{"compound": "interface of CdS0.5625Se0.3125Te0.125 with InAs, strained to InAs (001)", "method": "ML-HSE06+SOC", "remark": "this method failed a lab check", "valence band discontinuity ΔEv (positive if higher in CdS0.5625Se0.3125Te0.125) [eV]": -0.74}
{"compound": "TiO2", "space_group": "P21/c", "system": "Nb on Ti's site", "method": "ML-r²SCAN with HSE06 band edges", "remark": "further charges may be stable", "E(+/0) - E_VBM [eV]": 3.30}
{"compound": "Cs3SbO3", "space_group": "P2_13", "method": "ML-HSE06", "optical dielectric constant": 3.09}
{"compound": "GaTaO4", "space_group": "Pnc2", "system": "vanadium-on-Ga substitution", "method": "an ML model of the study of a defect (r²SCAN, against HSE06's band edges)", "remark": "further charges may be stable", "formation energy of the defect with the Fermi level at mid-gap, under growth conditions that favour it [eV]": -0.11}
{"compound": "amorphous (In2O3)0.548(ZnO)0.29(Al2O3)0.065(TeO2)0.097", "method": "ML-r²SCAN+rVV10", "remark": "a learned potential made the glass", "Young's modulus of elasticity [GPa]": 103}
{"compound": "Sc4MgSb3", "space_group": "I4/mmm", "system": "Mg_Sb + Sb_Mg antisite pair, charge: 0", "method": "ML-r²SCAN+rVV10", "E_f (close antisite pair) [eV]": 1.77}
{"compound": "K2SrNb2O7", "space_group": "I4/mmm", "method": "ML-r²SCAN+rVV10", "formation enthalpy [eV atom⁻¹]": -2.95}
{"compound": "Sc2Pd4CuSn", "space_group": "R-3m", "method": "ML-r2SCAN", "compression modulus [GPa]": 138}